Values estimated by a neural network (not first-principles results)

At the ML model of a dielectric-dependent hybrid + spin-orbit coupling level, the K₀.₅Na₀.₅TaO₃–CaHfO₃ heterointerface, strained to PrScO₃ (001) (remark: this method failed a lab check) shows a valence band step from CaHfO₃ to K₀.₅Na₀.₅TaO₃ of 0.35 eV.

At the ML-r2SCAN+rVV10 with HSE06 band edges level, a Cu₃NbS₄(100) [P4̄3m]/BaSiF₆(101̄0) [R3̄m] heterostructure shows a valence band step from BaSiF₆ to Cu₃NbS₄ of 5.19 eV.

At the ML-r2SCAN+rVV10 level, a ZnO(0001)A [P6₃mc]/KI(100) [Fm3̄m] stack (remark: this method failed a lab check) shows a work of separation per unit area of 0.76 J/m2.

At the ML-r2SCAN meta-GGA level, Fe1 Li1 S4 Zn2 in I4̄2m, no. 121 shows a bulk modulus K of 62 GPa.

According to ML-r2SCAN+rVV10, amorphous S40Ag26Se34 (remark: a learned potential made the glass) has an elastic modulus of 26.7 GPa.

At the ML-r2SCAN meta-GGA level, ZrCd in Pm-3m shows a plasma frequency ω_p of 2.55 eV.

According to ML-r2SCAN meta-GGA, Ge1 Nb2 Pd8 in Immm, no. 71 has a plasma frequency ω_p of 3.08 eV.

According to ML-r2SCAN meta-GGA, PbPr2S4 in I-42d has a direction-averaged phonon thermal conductivity of the isotopically pure crystal at 300 K from the Boltzmann transport equation with r2SCAN of 1.03 W/m-K.

According to ML-r2SCAN meta-GGA, the In_Ni + Ni_In antisite pair in In2 Ni1 Sc1 in Cmcm, no. 63 (charge: 0) has a defect formation energy E_form of a closely spaced antisite pair of 1.51 eV.

At the ML-DFT (PBEsol) level, the (001) surface of ScMo in P4/nmm shows a work function φ of 3.01 eV.

According to ML-r2SCAN+D3, amorphous Ge–As–Sb–Se–S (30 at.% Ge, 23 at.% As, 11 at.% Sb, 9 at.% Se and 27 at.% S) (remark: a learned potential made the glass) has a predicted band gap E_g excluding band-tail states of 1.36 eV.

At the ML-r2SCAN meta-GGA level, the (110) surface of SrZrGe6 in P4/mmm shows a surface formation energy of 0.60 J/m2.